Surrogate-model predictions

{"formula": "Ti₃AlC(100) on a Ni₃S₂(101̄1) substrate", "xc": "estimated r2SCAN+rVV10", "work of separation [J m⁻²]": 3.35}
{"formula": "Hf₅Al₃N(101̄0) on a LaCd(100) substrate", "xc": "estimated r2SCAN+rVV10", "work of separation [J m⁻²]": 2.35}
{"formula": "PbCl₂(100) on a PbSe(100) substrate", "xc": "estimated r2SCAN+rVV10", "work of separation [J m⁻²]": 0.25}
{"formula": "Pnma PtSi(100) on P63/mmc Er(10-10)", "xc": "estimated r2SCAN+rVV10", "work of separation [J m⁻²]": 3.79}